A fitted model's guesses for known or invented materials

We ran ML-PBEsol+SOC on Zr2CTe in P63/mmc and found that its electron-phonon resistivity at 300 K is 20.7 micro-ohm cm.
When the hafnium selenide Hf2Se3 in P-3m1 is calculated with ML-PBEsol, the electron-phonon resistivity at 300 K is 71 micro-ohm cm.
We ran ML-r2SCAN on La2Rh2Sn intermetallic in Cmce and found that its electron-phonon resistivity at 300 K is 145 micro-ohm cm.
When Ba3Cu4Sn4 in I-43m is calculated with ML-PBEsol+SOC, the electron-phonon resistivity at 300 K is 63 micro-ohm cm.
When Ca3AgGa2 in P4/mmm is calculated with ML-r2SCAN, the electron-phonon resistivity at 300 K is 19.5 micro-ohm cm.
When La2Pt3In5 intermetallic in Ibam is calculated with ML-r2SCAN, the electron-phonon resistivity at 300 K is 80 micro-ohm cm.
When the lanthanum gallium silicide La3Ga4Si2 in C2/m is calculated with ML-r2SCAN, the electron-phonon resistivity at 300 K is 52 micro-ohm cm.
We ran ML-r2SCAN on the holmium palladium arsenide Ho2Pd2As in P4/mbm and found that its electron-phonon resistivity at 300 K is 42.6 micro-ohm cm.
When the magnesium chromium copper antimonide Mg70Cr3Cu2Sb5 in P6/mmm is calculated with ML-PBEsol, the electron-phonon resistivity at 300 K is 34.9 micro-ohm cm.
When the lanthanum rhodium germanide LaRh6Ge4 in P-6m2 is calculated with ML-r2SCAN, the electron-phonon resistivity at 300 K is 26.5 micro-ohm cm.
We ran ML-r2SCAN on Bi3 S2 Te2 in R-3m and found that its electron-phonon resistivity at 300 K is 111 micro-ohm cm.
We ran ML-r2SCAN on the hafnium iron germanide Hf4Fe4Ge7 in I4/mmm and found that its electron-phonon resistivity at 300 K is 105 micro-ohm cm.